At the ML-DFT (r2SCAN) level, ScMn2O4 (I41/amd) shows a MFA critical temperature T<sub>c</sub> of 308 K.

At the ML-r2SCAN+rVV10 with HSE06 band edges level, the LiZnP (110) (F-43m)/SrS<sub>2</sub> (112) (I4/mcm) heterojunction shows a conduction-band edge of LiZnP above that of SrS<sub>2</sub> of 0.0 eV.

According to ML-DFT (r2SCAN), PbB<sub>12</sub>H<sub>12</sub> (P31c, No. 159) has a spacing of the two lowest CBs of 0.1 eV.

According to ML-r2SCAN and r2SCAN+rVV10, Cs<sub>4</sub>BaTe<sub>6</sub>Se<sub>3</sub> (P1, No. 1) has a vibrational part of the static dielectric constant of 5.

At the ML-r2SCAN+U shifted to the HSE06 gap level, MgV5O10 (P1) shows an ideal solar cell efficiency for a 0.5 μm thick absorber with direct absorption only of 27 %.

At the ML-r2SCAN+SOC level, CaP (P-62m) shows a r2SCAN band gap with spin-orbit coupling of 0.6 eV.

According to ML-r2SCAN+rVV10 shifted to the HSE06 gap, C<sub>13</sub>H<sub>14</sub>Cl<sub>2</sub>CoN<sub>2</sub> (Pc, No. 7) has an ideal solar cell efficiency for a 0.5 μm thick absorber with direct absorption only of 0 %.

According to ML-DFT (r2SCAN), Mn<sub>8</sub>NbZn (P-3, No. 147) has an absorptive part ε<sub>2</sub> of the interband dielectric function averaged from 800 to 2500 nm of 45.

According to ML-hybrid DFT (HSE06), the (100) facet of C<sub>12</sub>H<sub>12</sub>AlP<sub>8</sub>Tl (P-1, No. 2) (from the bulk band edges) has an EA of 1.8 eV.

According to ML-DFT (r2SCAN), Ba<sub>2</sub>LaAl (Amm2, No. 38) has a plasmonic FOM (−Re ε/Im ε) at 633 nm of 0.2.

At the ML-DFT (r2SCAN) level, Sr<sub>2</sub>Ir<sub>3</sub>Sn (R-3m, No. 166) shows an interband ε<sub>2</sub> at 0.5 eV of 66.

At the ML-DFT (r2SCAN) level, Pt<sub>2</sub>GaSi<sub>3</sub> (R3m, No. 160) shows an interband ε<sub>2</sub> at 2 eV of 9.

According to ML-r2SCAN+SOC, SnTe<sub>2</sub>H<sub>10</sub>C<sub>8</sub>N<sub>2</sub> (P-31m, No. 162) has a spin-splitting coefficient α<sub>CB</sub> of 0.000 eV Å.

According to ML-DFT (r2SCAN), Sc<sub>6</sub>IrCo<sub>2</sub> (Immm, No. 71) has an interband ε<sub>2</sub> at 3 eV of 15.

At the ML-r2SCAN+rVV10 level, CuCd2AlTe4 (I-42m) shows a valence-band hole effective mass within the ab plane of 0.7 m_0.

According to ML-DFT (r2SCAN), Al<sub>4</sub>SnO<sub>7</sub> (Pmmn, No. 59) has a lattice vibrational free energy at 100 K of 83 meV atom⁻¹.